All results below come from a machine-learned surrogate that estimates what the named method would give; none is a calculation or measurement. Some random noise has been added.

The ML-predicted r2SCAN number for the segregation energy (best interface site versus semiconductor bulk, negative values favour pile-up) of an interstitial Ni atom at the junction of Yb and Si(110) (remark: an idealized interface) is -1.71 eV.
Checked the ML-predicted HSE06 binding energy (separated minus paired, all defects neutral) for a pair of adjacent defects in SiGe, ordered as zinc blende (the real alloy is random) comprising C at a site normally held by Si and Fe substituting for Ge and got about 0.9 eV.
For a system consisting of the Pb(001)/Al-ended Ti2AlN(0001) (211 MAX structure) interface with 9.5e14 F atoms per square centimetre (remark: not checked against measurements), the ML-predicted r2SCAN relaxed separation work (lower of the values for leaving the impurity on the film or on the substrate) is 0.4 J/m².
Turning to C substituting for S paired with a single Sn atom replacing Mo at nearest-neighbour distance in bulk 2H-MoS2 (remark: all defects neutral), the ML-predicted HSE06 pair binding energy amounts to about 1.0 eV.
In the ML-predicted HSE06 description of As at a site normally held by O next to a single Au interstitial in La2O3 (P-3m1), the neutral binding energy (referenced to the two isolated neutral defects, positive if pairing is favoured) is 1.3 eV.
This section concerns a vacancy with four Bi on neighbouring lattice sites in Ge (Fd-3m) after capturing the S_i defect, whose interstitial detachment energy (cost of moving the added interstitial far from the cluster, all species neutral) in ML-predicted HSE06 is 0.51 eV.
The short answer is that the ML-predicted HSE06 full dissociation energy (cost of separating the cluster into a vacancy and individual dopants, all neutral) for the N3SV cluster in Si (Fd-3m) is 10.5 eV.
Method: ML-predicted r2SCAN; property: energy of segregation (dopant at the optimal interface site minus dopant in the semiconductor); structure: an extra B atom between lattice sites at the interface of ZrVSi on Si(110) (remark: an idealized interface); value: -3.4 eV.
Based on ML-predicted r2SCAN, the segregation energy per dopant atom for Sn substituting for Si located at the Si(001)/NbB boundary (remark: an idealized interface) is estimated at -0.50 eV.
Evaluating the neutral-state binding energy for Ru at an interstitial site and a single Be atom replacing Ge side by side in SiGe, ordered as zinc blende (the real alloy is random) with ML-predicted HSE06 gives 2.3 eV.
Next is the nearest-neighbour pair of one Ni atom in place of a host Ge atom and the Sr_Ge substitutional defect in SiGe, ordered as zinc blende (the real alloy is random), where ML-predicted HSE06 puts the pairing energy (isolated neutral defects minus neutral pair, positive if bound) at 1.20 eV.
What does ML-predicted HSE06 give for the neutral complex binding energy of Re substituting for Si immediately neighbouring one Be atom in place of a host Si atom in SiGe? about 0.4 eV.
The ML-predicted r2SCAN+rVV10 data give the interfacial work of separation for Mo(110) bonded to Ru-ended RuSi(111) (caesium chloride structure) with a sheet density of 6.8e14 Cr atoms per cm² in between (remark: this method has passed no lab check, and failed one on pairs that react) as 4.9 J/m².
According to ML-predicted r2SCAN, the segregation energy for As on a host lattice site at the interface that Si(110) forms with CuS2 (remark: an idealized interface) equals -0.67 eV.
The ML-predicted HSE06 result for the binding energy (neutral pair relative to its separate neutral parts, positive if bound) of a vacancy left by a missing Si atom and substitutional Ru on the Ge site side by side in SiGe is about 2.1 eV.
